Surrogate-model predictions

According to surrogate r2SCAN+rVV10, the Pm-3m TlCl(110)/F-43m GaP(110) interface has a separation work of 0.68 J/m^2.

At the surrogate r2SCAN+rVV10 level, the P-3m1 Ni2In3(01-11)/P6/mmm VB2(10-12) interface shows a separation work of 3.07 J/m^2.

According to surrogate r2SCAN+rVV10, a Ca(001) coating on Ti-terminated aluminium diboride-structured TiB2(0001) (remark: this method has passed no lab check, and failed one on pairs that react) has an ideal work of separation (W_sep) of 2.05 J/m^2.

At the surrogate r2SCAN+rVV10 level, the P4/mmm TiAl(101)/Pm-3m CuAu3(111) interface shows a separation work of 3.53 J/m^2.